Estimates for ideal, clean interfaces

Zr2Ni (211) (I4/mcm)/LaRh (010) (Cmcm) junction
functional: ML-r²SCAN+rVV10
ideal work of separation: 2.4 J/m^2

YScO3 (100) (Pnma)/Gd2O3 (110) (Ia-3) junction
functional: ML-r²SCAN+rVV10
ideal work of separation: 1.89 J/m^2

Ge2ON2 (110) (Cmc21)/GeSe (001) (Pnma) junction
functional: ML-r²SCAN+rVV10
ideal work of separation: 0.89 J/m^2

I-43d Cu15Si4(110) on Pm-3m NbIr3(110)
functional: ML-r²SCAN+rVV10
ideal work of separation: 4.73 J/m^2

CuSe2 (010) (Pnnm)/NaInSe2 (10-11) (R-3m) junction
functional: ML-r²SCAN+rVV10
remark: this method failed a lab check: work of separation
ideal work of separation: 0.28 J/m^2

Ti2GaN (0001) (P63/mmc)/Gd2BiO2 (001) (I4/mmm) junction
functional: ML-r²SCAN+rVV10
ideal work of separation: 3.28 J/m^2

MgAg (111) (Pm-3m)/Ru (0001) (P63/mmc) junction
functional: ML-r²SCAN+rVV10
ideal work of separation: 2.94 J/m^2

YbIn (110) (Pm-3m)/ZrO2 (110) (Pca21) junction
functional: ML-r²SCAN+rVV10
remark: this method failed a lab check: work of separation
ideal work of separation: 2.48 J/m^2

Fd-3m LuRh2(110) on Pm-3m TiRu(111)
functional: ML-r²SCAN+rVV10
ideal work of separation: 4.6 J/m^2

V2GaC (0001) (P63/mmc)/Ti3O (0001) (P-31c) junction
functional: ML-r²SCAN+rVV10
ideal work of separation: 5.06 J/m^2

Zn (0001) (P63/mmc)/IrO2 (100) (P42/mnm) junction
functional: ML-r²SCAN+rVV10
ideal work of separation: 2.35 J/m^2

Pm-3m MgPd(110) on P63/mmc TiSe(10-10)
functional: ML-r²SCAN+rVV10
ideal work of separation: 1.25 J/m^2

Ti5Si4 (100) (P41212)/Nd2O2S (0001) (P-3m1) junction
functional: ML-r²SCAN+rVV10
remark: this method failed a lab check: work of separation
ideal work of separation: 1.77 J/m^2

V (110) (Im-3m)/C (0001) (P63/mmc) junction
functional: ML-r²SCAN+rVV10
ideal work of separation: 1.9 J/m^2

Cu3NbS4 (100) (P-43m)/SrWO4 (001) (I41/a) junction
functional: ML-r²SCAN+rVV10
ideal work of separation: 0.74 J/m^2

Ac (110) (Fm-3m)/Cu3TaSe4 (110) (P-43m) junction
functional: ML-r²SCAN+rVV10
remark: this method failed a lab check: work of separation
ideal work of separation: 2.08 J/m^2